# Estimates from a network trained on simulations (not simulated directly)

Within ML-DFT-LDA, Nb₂₀Cu₃Ni(320) in #29 is found to have a surface energy σ of 2.6 J m⁻².